Q: What does ML-DFT-r2SCAN give for LuRu2B2N (P4bm)?
A: The light transmittance τ_v of a 10 nm layer is 29.8 %.